Properties predicted by machine learning for materials that may not exist (not first-principles results).

| Compound | Symmetry | Method | Remark | Result |
|---|---|---|---|---|
| stack of two La2I5 monolayers | - | ML-r²SCAN+rVV10 | this method failed a lab check | W_sep 0.222 J m-2 |
| LaPuO2Br2 | #99 | ML-r²SCANh | - | high-frequency relative permittivity 4.33 |